# Machine-learning estimates for possibly hypothetical materials (not first-principles results)

ML-r2SCAN+rVV10 with HSE06 band edges gives the Y$_{2}$GeO$_{5}$(20$\bar{1}$)/polar orthorhombic ZrO$_{2}$(110) interface a valence offset (film less substrate) of -0.21 eV. ML-r2SCAN+rVV10 with HSE06 band edges predicts that Fm-3m GeTe(110) on P4mm PbTiO3(100) has a valence offset (film less substrate) of 2.11 eV. ML-r2SCAN+rVV10 with HSE06 band edges predicts that the NaCl(100)/BaZnF$_{4}$(110) interface has a valence offset (film less substrate) of 1.07 eV. ML-r2SCAN+rVV10 with HSE06 band edges gives the HgCdO$_{2}$(11$\bar{1}$)/ZnAl$_{2}$S$_{4}$(110) interface a valence offset (film less substrate) of -0.11 eV. ML-r2SCAN+rVV10 with HSE06 band edges gives the MgAl$_{2}$O$_{4}$(100)/CuGaSe$_{2}$(101) interface, lattice match 2 a valence offset (film less substrate) of -3.71 eV. ML-r2SCAN+rVV10 with HSE06 band edges gives the NaAlF$_{4}$(010)/MoSe$_{2}$(0001) interface a valence offset (film less substrate) of -4.49 eV. ML-r2SCAN+rVV10 with HSE06 band edges predicts that the Bi$_{2}$O$_{2}$Se(112)/Sr$_{2}$MgN$_{2}$(110) [I4/mmm] interface has a valence offset (film less substrate) of -0.46 eV. ML-r2SCAN+rVV10 with HSE06 band edges gives the Pr$_{2}$O$_{2}$Se(0001)/MoSe$_{2}$(0001) interface, lattice match 2 (remark: 4f levels left out) a valence offset (film less substrate) of 0.37 eV.